Estimates for ideal, clean interfaces

D8m pentatungsten trisilicide (101) deposited on cubic TiIr3(111)
functional: ML-estimated r2SCAN+rVV10
W_sep: 5.2 J/m²

I41/a BaMoO4(112) on Ibam Ba2ZnBi2(110)
functional: ML-estimated r2SCAN+rVV10
W_sep: 0.4 J/m²

hexagonal calcium monophosphide (10-10) deposited on orthorhombic La3TaO7(001)
functional: ML-estimated r2SCAN+rVV10
W_sep: 1.4 J/m²

cubic carbon(100) deposited on cubic germanium telluride (110)
functional: ML-estimated r2SCAN+rVV10
W_sep: 2.4 J/m²

cerium(001)/sodium chloride (110) (rock salt type)
functional: ML-estimated r2SCAN+rVV10
remark: this method failed a lab check: a work of adhesion's change between two substrates
W_sep: 0.6 J/m²

tetragonal Ta5Ge3(110) deposited on body-centered cubic tantalum(110)
functional: ML-estimated r2SCAN+rVV10
W_sep: 4.5 J/m²

L12 VRh3(100) deposited on cubic SrN2O6(110)
functional: ML-estimated r2SCAN+rVV10
remark: this method failed a lab check: work of separation
W_sep: 1.6 J/m²

body-centered cubic molybdenum(110) deposited on tetragonal magnesium silicon arsenide (110)
functional: ML-estimated r2SCAN+rVV10
remark: this method failed a lab check: work of separation
W_sep: 2.7 J/m²